At the ML-r²SCAN+rVV10 level, Tl2SnP2S6 (P-3m1) shows an estimated E_gap of 0.91 eV.